# Machine-learning estimates for possibly hypothetical materials (not calculations)

Calculations on Th3As2PBr3O12 (C2/m) (at a temperature of 300 K) with ML-r2SCAN yield a κ_lat without phonon-isotope scattering of 1.36 W m-1 K-1.

Calculations on MgTa2Co3Sb3 (Cc) with ML-r2SCAN yield a valence-band hole effective mass of 2.51 m₀.